Values estimated by a neural network (not first-principles results):

With ML-r²SCAN+rVV10, we obtain for W (100) [Pm-3n] grown on Na$_{2}$S (111) [Fm-3m] (remark: this method failed a lab check) a work of separation of 1.11 J/m². With ML-r²SCAN+rVV10, we obtain for MoTe$_{2}$ (0001) [P6$_{3}$/mmc] grown on Nb (110) [Im-3m] (remark: this method failed a lab check) a work of separation of 1.53 J/m².